Task: estimate the ML-DFT-r2SCAN result for Sr2AgSn4Pd11 in Pmmn.
Answer: vibrational free energy at 50 K 21 meV atom⁻¹

Q: What does ML-DFT-r2SCAN give for monoclinic Lu₉Sc₇Ga₆N₂₂ in P2₁/c?
A: The vibrational free energy at 50 K is 64 meV atom⁻¹.

Q: What does ML-DFT-r2SCAN give for BaSnSi2S6 in Cmcm?
A: The vibrational free energy at 50 K is 43 meV atom⁻¹.

Q: What does ML-r2SCAN+rVV10 give for trigonal LaNbS₅ in P31m?
A: The vibrational free energy at 50 K is 40 meV atom⁻¹.